ML estimates for real and hypothetical materials (not calculations):

Hf8Cu32Ag35Au5 in P4/mmm, tetragonal | ML-r2SCAN | bulk modulus K 128 GPa
Cu2CaSe2O (0 1 0) in Cmc2_1, orthorhombic | ML-r2SCAN+rVV10 | electron work function 5.4 eV
Li2Mg3SnSeS5 in Cc, monoclinic, Mg(Li), optimal growth conditions for forming the defect | ML-r2SCAN+rVV10 with HSE06 band edges (remark: further charges may be stable) | defect formation energy E^f for a mid-gap Fermi level 0.1 eV
HfSiO4(110)/InGaO3(10-10) interface, coincidence cell 2 | ML-r2SCAN+rVV10 with HSE06 band edges | valence band discontinuity ΔE_v (positive if higher in the film) -1.2 eV
Ca9CdW4O22 in C222_1, orthorhombic, neutral V(O), O-rich chemical potentials | ML-r2SCANh | formation energy 4.8 eV
KLa2NaO4 in P4/mmm, (110) surface | ML-r2SCAN | E_vac − E_VBM 3.8 eV
interface of KSbO3 with Bi0.5La0.5GaO3 on a (001) Ba0.5Sr0.5HfO3 substrate | an ML model of a dielectric-dependent hybrid+SOC (remark: this method failed a lab check) | valence band discontinuity ΔE_v (positive if higher in the first layer) -0.7 eV
C18H10BrFNNiO10 in P1, triclinic | ML-r2SCAN+rVV10 | effective mass (holes) 17 m0